Predictions of a model fitted to DFT for materials that may not exist:

[ML-HSE06 hybrid DFT] SnNbF₆ (R3̄m, rhombohedral): estimated band-gap energy = 2.5 eV
[ML-r2SCAN+U] NiScAlO₄ (P4₁22, tetragonal), neutral oxygen vacancy (VO), in the oxygen-rich limit: defect formation enthalpy ΔHf = 6.4 eV
[ML-r2SCAN with hybrid band edges] amorphous Al₀.₈Sm₀.₂O₁.₅/gallium arsenide heterojunction (remark: a learned potential made the glass; this method failed a lab check; 4f levels left out): CBO (Al₀.₈Sm₀.₂O₁.₅ relative to GaAs) = 2.2 eV
[ML-r2SCAN meta-GGA] GePo₇O₁₆ (C2/c, monoclinic): low-frequency dielectric constant = 47
[an ML model of the study of adsorption in HSE06+D4 (starting from r2SCAN+rVV10's structures)] PdCo₄(101) surface (I4/m, tetragonal): HSE06-D4 adsorption energy of CO = -1.8 eV
[ML-r2SCAN meta-GGA] CeThS₄(105) surface (I4₁/amd, tetragonal): VBM depth below vacuum = 6.1 eV
[ML-r2SCAN+rVV10 with HSE06 band edges] cubic zinc sulfide (111)A/orthorhombic RuGa₂ (001) heterojunction: VBO (ZnS relative to RuGa₂) = -1.9 eV
[ML-r2SCAN+rVV10] Al2Si9C9O4 (P3m1): effective mass of electrons = 0.5 m_0
[ML-DFT (PBEsol)] Sc₃V₂C₄ (R3̄m, rhombohedral): incompressibility = 154 GPa
[ML-r2SCAN+rVV10] calcium (111) deposited on lithium metasilicate (100) (lithium metasilicate type) (remark: this method failed a lab check): W_sep = 0.5 J/m^2
[ML-r2SCAN with HSE06's shift] amorphous HfO₂–Ga₂O₃ (71 mol% HfO₂, 29 mol% Ga₂O₃) (remark: a learned potential made the glass; this method failed a lab check): estimated Tauc gap energy ET = 5.0 eV
[ML-HSE06 + SOC] In0.25Al0.75N/In0.125Al0.8125Ga0.0625N on AlN(0001) (remark: this method failed a lab check): CBO (In₀.₁₂₅Al₀.₈₁₂₅Ga₀.₀₆₂₅N relative to In₀.₂₅Al₀.₇₅N) = 0.6 eV
[ML-r2SCAN+U] Tl₈Ni₅Ag₁₂F₃₅ (P1, triclinic): estimated band-gap energy = 0.0 eV
[ML-r2SCAN+rVV10] ZnH₁₈C₁₀O₆ (P2₁/c, monoclinic): estimated band-gap energy = 4.6 eV
[ML-r2SCAN+rVV10] amorphous Al₂O₃–SiO₂–B₂O₃ (74.3 mol% Al₂O₃, 23 mol% SiO₂, 2.7 mol% B₂O₃) (remark: a learned potential made the glass): density = 3.0 g/cc
[ML-r2SCAN+rVV10] amorphous La86Ni14 oxide (remark: a learned potential made the glass): elastic modulus = 78 GPa
[ML-r2SCAN+rVV10 with HSE06 band edges] Pm-3m SrMg(100) on Pnma BeAl2O4(010) (remark: this method failed a lab check): n-type Schottky barrier height = 2.8 eV
[ML-r2SCAN with HSE06 band edges] yttrium dihydride–zinc telluride (110) interface (remark: this method failed a lab check): n-type Schottky barrier height = 0.7 eV
[ML-r2SCAN meta-GGA] amorphous SiO₂–TiO₂–Y₂O₃–Al₂O₃ (74.5 mol% SiO₂, 19.1 mol% TiO₂, 3.2 mol% Y₂O₃, 3.2 mol% Al₂O₃) (remark: a learned potential made the glass): estimated electronic band gap taking tail states into account = 3.4 eV
[ML-r2SCAN meta-GGA] BeTl₁₂Zn₃S₁₃ (Cc, monoclinic): G = 10 GPa
[ML-r2SCAN meta-GGA] Al, dilute La solute: E_sol relative to the pure solute element = 0.4 eV
[ML-HSE06 + SOC] In₀.₃₁₂₅Ga₀.₆₈₇₅As₀.₆₈₇₅Sb₀.₃₁₂₅/aluminum arsenide interface (substrate: Ge(110)) (remark: this method failed a lab check): VBO (In₀.₃₁₂₅Ga₀.₆₈₇₅As₀.₆₈₇₅Sb₀.₃₁₂₅ relative to AlAs) = 1.2 eV
[ML-r2SCAN+rVV10] C₉H₁₈AgClN₆S₃ (R3c, rhombohedral): G = 6 GPa
[ML-r2SCAN meta-GGA] Sr₂Se(SeH)₂(0001) surface (R3̄m, rhombohedral): VBM depth below vacuum = 5.3 eV
[ML-DD-r2SCANH with spin-orbit coupling] Ba₃FeGe₂Br₁₂ (P2/c, monoclinic): estimated band-gap energy = 3.8 eV
[ML-r2SCAN+rVV10] Tb₄Hf₃Ti₆Bi₈O₃₆ (P3, trigonal): isotopically pure average lattice thermal conductivity at room temperature (r2SCAN, BTE) = 1.5 W/(m·K)
[ML-r2SCAN meta-GGA] HfAl5 (P6/mmm), (20-21) surface: work function Φ = 4.2 eV
[ML-r2SCAN meta-GGA] Th2Au (C2/m), (001) surface: surface energy γ = 1.1 J/m^2
[ML-HSE06 hybrid DFT] VBiO₄ (Pna2₁, orthorhombic): high-frequency relative permittivity = 5.1
[ML-HSE06 hybrid DFT] SnTe12As4 (P21/c): estimated band-gap energy = 0.3 eV
[an ML model of a dielectric-dependent hybrid + SOC] barium titanate/CaₓPb₁₋ₓSnO₃ (x = 0.5) interface (substrate: SrTiO₃(001)) (remark: this method failed a lab check): CBO (Ca₀.₅Pb₀.₅SnO₃ relative to BaTiO₃) = 0.9 eV
[ML-r2SCAN meta-GGA] europium disilicide–silicon (111) interface, with segregated Au: energy per unit interface area = 0.5 J/m^2